Estimated by a model fitted to DFT

C [Fd-3m], Lu_C-Te_C pair by estimated HSE06 (remark: shallow levels aren't counted) → +1/0 level relative to the VBM 4.1 eV
HfSiO4 [I41/amd], interstitial Na atom paired with interstitial O at nearest-neighbour distance by estimated HSE06 (remark: shallow levels aren't counted) → transition level above valence band (-1/-3) 6.98 eV